Estimates for ideal, clean interfaces

P-3m1 CaZn2As2(0001) on P-3m1 CaZn2P2(0001) was studied in ML-estimated r²SCAN+rVV10, where its W_sep equals 1.46 J m-2. Within ML-estimated r²SCAN+rVV10, hexagonal Pt₂Si₃(0001) on tetragonal CdGeAs₂(110) (remark: this method failed a lab check: work of separation) is found to have a W_sep of 1.4 J m-2. hexagonal NbN(101̄0) on rhombohedral Ni₃Se₂(011̄2) was studied in ML-estimated r²SCAN+rVV10, where its W_sep equals 0.39 J m-2. Within ML-estimated r²SCAN+rVV10, cubic PdCu₃(100) on orthorhombic Pd₇Se₄(100) is found to have a W_sep of 2.82 J m-2. cubic GeTe(111) on trigonal SnS₂(0001) was studied in ML-estimated r²SCAN+rVV10, where its W_sep equals 0.27 J m-2. cubic Nb₃Pt(100) on cubic ZrN(100) was studied in ML-estimated r²SCAN+rVV10, where its W_sep equals 3.07 J m-2. Pmn21 Cu3AsS4(010) on Fddd RuAl2(111) was studied in ML-estimated r²SCAN+rVV10, where its W_sep equals 2.24 J m-2. Within ML-estimated r²SCAN+rVV10, cubic PrPt₂(110) on tetragonal Pd₄Se(100) is found to have a W_sep of 3.42 J m-2. cubic DyH₂(111) on monoclinic LuNbO₄(110) was studied in ML-estimated r²SCAN+rVV10 (remark: this method failed a lab check: work of separation), where its W_sep equals 1.18 J m-2. monoclinic Nb₂Se(100) on cubic Pd₃Sn(110) was studied in ML-estimated r²SCAN+rVV10, where its W_sep equals 2.4 J m-2. cubic Cu(100) on orthorhombic IrSi(101) was studied in ML-estimated r²SCAN+rVV10, where its W_sep equals 3.26 J m-2. hexagonal CdSe(112̄0) on monoclinic HfZrO₄(001) [ferroelectric hafnia (100)] was studied in ML-estimated r²SCAN+rVV10, where its W_sep equals 0.64 J m-2. Within ML-estimated r²SCAN+rVV10, tetragonal RuO₂(101) on tetragonal CdSnP₂(110) (remark: this method failed a lab check: work of separation) is found to have a W_sep of 1.21 J m-2. P63/mmc Os(0001) on P3121 GaAsO4(0001) was studied in ML-estimated r²SCAN+rVV10 (remark: this method failed a lab check: work of separation), where its W_sep equals 1.84 J m-2. P63/mmc TaS2(0001) on Pnma PdGe(111) was studied in ML-estimated r²SCAN+rVV10, where its W_sep equals 1.14 J m-2. Pm-3m YPt3(100) on Pbam Ru5Si3(010) was studied in ML-estimated r²SCAN+rVV10, where its W_sep equals 4.23 J m-2. Within ML-estimated r²SCAN+rVV10, V(110) on Ti-ended Ti2GaC(0001) (211 MAX structure) (remark: this method has passed no lab check, and failed one on pairs that react) is found to have a W_sep of 4.7 J m-2. Within ML-estimated r²SCAN+rVV10, orthorhombic HfSi(001) on orthorhombic Pd₃Te₂(110) is found to have a W_sep of 2.95 J m-2. Within ML-estimated r²SCAN+rVV10, CoAl(110)/polar orthorhombic hafnia-structured ZrO₂(110) (remark: this method failed a lab check: a work of adhesion's change between two substrates) is found to have a W_sep of 1.8 J m-2. Within ML-estimated r²SCAN+rVV10, P63mc InN(10-10) on P-3m1 MgO2H2(0001) is found to have a W_sep of 0.76 J m-2. orthorhombic NiSb₂(010) on tetragonal AgAuF₄(110) was studied in ML-estimated r²SCAN+rVV10 (remark: this method failed a lab check: work of separation), where its W_sep equals 0.94 J m-2. hexagonal YCo₅(0001) on cubic MgCu₂(111) was studied in ML-estimated r²SCAN+rVV10, where its W_sep equals 3.95 J m-2. tetragonal NbTe₄(110) on tetragonal AgTaF₆(110) was studied in ML-estimated r²SCAN+rVV10 (remark: this method failed a lab check: work of separation), where its W_sep equals 0.27 J m-2. orthorhombic IrGe(001) on tetragonal TiSb₂(101) was studied in ML-estimated r²SCAN+rVV10, where its W_sep equals 1.98 J m-2.